ML estimates for known or invented materials (not calculations):

According to ML-r²SCAN with HSE06's shift, amorphous HfSiTeSe (atomic ratio Hf:Si:Te:Se = 5:26:6:63) (remark: a learned potential made the glass; this method failed a lab check) has a predicted E_g (Tauc) of 2.06 eV. At the ML-DFT (r2SCAN) level, Ir2CoPt8 [C2/m] shows an enthalpy of formation of 0.00 eV per atom. According to ML-DFT (r2SCAN), Ca3TaZn2In3Ir4 [P-6m2] has a bulk modulus of 98 GPa. According to ML-r²SCAN+rVV10 with HSE06 band edges, CuPd(110) on CaSnO3(001) (orthorhombic perovskite structure) has an n-type SBH of 1.12 eV. At the ML-DFT (r2SCAN) level, Ti2MnIr [P3] shows a predicted band gap E_g of 0.00 eV. At the ML-hybrid DFT (HSE06) level, KScGeS3 [Cmcm] shows a predicted band gap E_g of 1.75 eV. At the ML-r²SCAN with HSE06 band edges level, a Pd3Pb contact on InP(001) (remark: this method failed a lab check) shows an n-type SBH of 0.41 eV. At the ML-r²SCAN+rVV10 level, amorphous Hf15.8Zr10Nb6.5O67.7 (remark: a learned potential made the glass) shows a Young's modulus of 131 GPa.